La2Pt3Si (Pmm2) by ML-DFT-r2SCAN => phonon-limited resistivity at 300 K 55 μΩ cm
Ti2Zn22CoPt21W14 (P63/mmc) by ML-DFT-r2SCAN => phonon-limited resistivity at 300 K 45 μΩ cm
SrAl2H2 (P-3m1) by ML-DFT-PBEsol => phonon-limited resistivity at 300 K 28 μΩ cm
Sr5Ga5Pb (Fmm2) by ML-DFT-r2SCAN => phonon-limited resistivity at 300 K 94 μΩ cm
Ni3InGa2 (P4/mmm) by ML-DFT-r2SCAN => phonon-limited resistivity at 300 K 10 μΩ cm
Sc2Ni2Ag (P4/mbm) by ML-DFT-r2SCAN => phonon-limited resistivity at 300 K 26 μΩ cm
Rh4Ge (P4/nmm) by ML-DFT-r2SCAN => phonon-limited resistivity at 300 K 27 μΩ cm
TiCu3 (C2) by ML-DFT-r2SCAN => phonon-limited resistivity at 300 K 36 μΩ cm